## La3O3Sb (space group C2/m), (100) surface
ML-r2SCAN results
position of filled surface states above the valence band edge: 0.28 eV

## Mg3Na12Ti (space group P4/mmm)
ML-r2SCAN results
interband imaginary permittivity ε″ at 1.25 eV: 18